Estimated by a model fitted to DFT

Pt2Si(101)/Co2MnSn(100) interface by surrogate r2SCAN+rVV10 -> W_sep 3.66 J/m^2
Fm-3m Ac(111) on P-31c Ti6O(0001) by surrogate r2SCAN+rVV10 -> W_sep 2.66 J/m^2
SrSn2As2(0001)/Ir(111) interface by surrogate r2SCAN+rVV10 -> W_sep 2.16 J/m^2
Be(0001)/SiC(111)B [F-43m] interface by surrogate r2SCAN+rVV10 (remark: this method failed a lab check: work of separation) -> W_sep 3.09 J/m^2
TiN(100)/Ru4Si3(001) interface by surrogate r2SCAN+rVV10 -> W_sep 2.31 J/m^2
Fm-3m VN(100) on I41md TaAs(001) by surrogate r2SCAN+rVV10 -> W_sep 2.99 J/m^2
PdCu3(100)/HfH2(112) interface by surrogate r2SCAN+rVV10 -> W_sep 2.89 J/m^2
Ta6S(001)/Si2N2O(100) interface by surrogate r2SCAN+rVV10 (remark: this method failed a lab check: work of separation) -> W_sep 3.6 J/m^2
MgBr2(0001)/Gd3BiO3(20-1) interface by surrogate r2SCAN+rVV10 -> W_sep 0.73 J/m^2
BaI2(100)/MgS(100) interface by surrogate r2SCAN+rVV10 -> W_sep 0.24 J/m^2
Cr5B3(101)/Ti2AlN(0001) interface by surrogate r2SCAN+rVV10 -> W_sep 5.62 J/m^2
WTe2(001)/Y3Ge5(010) interface by surrogate r2SCAN+rVV10 -> W_sep 0.66 J/m^2